## PdMg3Y (space group P21/m)
ML-r²SCAN results
plasma frequency: 3.76 eV

## Cu2TaZr12S7 (space group Pmm2)
ML-r²SCAN results
plasma frequency: 2.45 eV